Approximate values: calculated results with some random noise added.

The approximate r2SCAN+rVV10 with HSE06 band edges result for the conduction band step from WS₂ to PbFI of monolayer PbFI stacked on monolayer WS₂ is -0.26 eV.
For monolayer W₀.₂₅Mo₀.₇₅Se₂ stacked on monolayer MoTe₂, approximate r2SCAN+rVV10 with HSE06 band edges gives the conduction band step from MoTe₂ to Mo₀.₇₅W₀.₂₅Se₂ as about 0.11 eV.
The approximate r2SCAN+rVV10 with HSE06 band edges data give the conduction band step from GaSe to ZrS₃ for monolayer ZrS₃ stacked on monolayer GaSe as about -1.2 eV.
For the conduction band step from ZrS₃ to GaS of monolayer GaS stacked on monolayer ZrS₃, approximate r2SCAN+rVV10 with HSE06 band edges yields 0.48 eV.
